Machine-learning estimates, not calculations

Within ML-predicted HSE06, I migration by the interstitial mechanism in AlAs [F-43m] (zinc-blende, charge +1) is found to have a migration barrier of 1.43 eV.
Within estimated HSE06, Si on Sb's site next to interstitial Fe in zinc-blende GaSb [F-43m] is found to have a binding energy (positive if they attract) (Si_Sb(-1) + Fe_i(+1) → Si_Sb–Fe_i(0)) of 0.39 eV.
The Ca(In)-Re(In) complex in zinc-blende indium phosphide [#216] was studied in ML-predicted HSE06, where its binding energy (positive if they attract) (Ca_In(-1) + Re_In(0) → Ca_In–Re_In(-1)) equals 0.11 eV.
Within estimated r²SCAN, diffusion of carbon-site arsenic via carbon vacancies in 4H-silicon carbide [#186] (1- charge state) is found to have a migration barrier of 4.02 eV.